# Output of a DFT surrogate for possibly hypothetical materials (not first-principles results)

[ML-r²SCAN+rVV10] orthorhombic Sr2Ta2O7(010) on top of GaSe(0001) (P63/mmc), coincidence cell 2: interface dipole = 0.07 eV
[ML-r²SCAN+rVV10] I4/mmm Ba4As2O(001) on Pmc21 AlGaN2(100) [wurtzite (11-20)]: interface dipole = -1.64 eV
[ML-r²SCAN+rVV10] cubic Y2O3(110) on top of cubic BAs(110): interface dipole = -2.58 eV
[ML-r²SCAN+rVV10] tetragonal KN3(001) on top of cubic CsPbF3(100): interface dipole = 1.00 eV